None of the values below was calculated or measured; each is a machine-learned estimate of what the named method would yield. Some random noise has been added.

As for the V₂H/Si (100) heterointerface hosting the manganese interstitial (remark: an idealized interface), the segregation energy (energy change on moving the dopant from inside the semiconductor to its most stable interface site) with ML-predicted r²SCAN comes out at -3.28 eV.
Going by ML-predicted r²SCAN, the interface segregation energy (lowest-energy interface site minus semiconductor bulk site) for a substitutional antimony atom located at the Si (111)/ZrAs boundary (remark: an idealized interface) should be about -0.5 eV.
Method: ML-predicted r²SCAN; property: interface segregation energy; structure: an extra tungsten atom between lattice sites at the Sc₃Si₅ (AlB2 type with ordered vacancies)/Si (100) interface (remark: an idealized interface); value: -2.6 eV.
If you need the interface segregation energy (lowest-energy interface site minus semiconductor bulk site) for the beryllium-on-Si substitution at the Hf₅Ge₃/Si (111) interface (remark: an idealized interface), ML-predicted r²SCAN gives -1.7 eV.
ML-predicted r²SCAN dopant segregation energy (best interface site relative to the semiconductor interior, negative if the interface is preferred) for one sulfur atom in an interstitial position at the plane of contact between BaGe₆ and Si (110) (remark: an idealized interface): about -4.6 eV.
The entry for an interstitial platinum atom sitting between the ZrSi₂ film and the Ge (100) surface (remark: an idealized interface) records the ML-predicted r²SCAN best-site segregation energy (interface minus semiconductor interior) as about -1.8 eV.
When one nitrogen atom in an interstitial position sitting between the Y film and the Si (111) surface (remark: an idealized interface) is treated with ML-predicted r²SCAN, the bulk-to-interface transfer energy (dopant energy at the best interface site minus that in the semiconductor) is -3.12 eV.
The ML-predicted r²SCAN interface segregation energy for an interstitial sulfur atom at the buried interface of VIr₃ (relaxed from COD 1538096)-covered SiGe (110) (remark: an idealized interface) is -2.1 eV.
The table lists the ML-predicted r²SCAN bulk-to-interface transfer energy (dopant energy at the best interface site minus that in the semiconductor) for an interstitial hydrogen atom at the buried interface of ZrMo₂-covered Si (100) (remark: an idealized interface) as -1.3 eV.
For a system consisting of Al on Ge (100) with one nitrogen atom in place of a host Ge atom at the interface (remark: an idealized interface), the ML-predicted r²SCAN segregation energy (minimum dopant energy over interface sites minus its energy within the semiconductor) is -3.2 eV.
The short answer is that the ML-predicted r²SCAN dopant segregation energy for an interface between WC (WC type) and Si (100) containing the palladium interstitial (remark: an idealized interface) is -1.16 eV.
Next is a substitutional boron atom at the plane of contact between a-SiO₁.₂₂N₀.₅₂ and Si (100) (remark: an idealized interface; a learned potential made the glass), where ML-predicted r²SCAN puts the interfacial segregation energy at about 0.0 eV.
At the ML-predicted r²SCAN level, the best-site segregation energy (interface minus semiconductor interior) for beryllium on a host lattice site at the Si (110) face beneath a layer of ScAg (remark: an idealized interface) is -1.3 eV.
